Estimates for ideal, clean interfaces

Fm-3m dysprosium dihydride (110) on top of P-6m2 tungsten carbide (10-11) by ML-estimated r²SCAN+rVV10 -> work of separation per unit area 2.8 J/m²
Fm-3m hafnium nitride (100) on top of I-42m Zr3GeO8(001) by ML-estimated r²SCAN+rVV10 (remark: this method failed a lab check: work of separation) -> work of separation per unit area 2.6 J/m²
Pm-3m LaCd(100) on top of I4/mmm Ca4Bi2O(001) by ML-estimated r²SCAN+rVV10 (remark: this method failed a lab check: work of separation) -> work of separation per unit area 0.9 J/m²
P6/mmm LaZn5(0001) on top of R-3m KPrTe2(0001) by ML-estimated r²SCAN+rVV10 (remark: this method failed a lab check: work of separation) -> work of separation per unit area 0.5 J/m²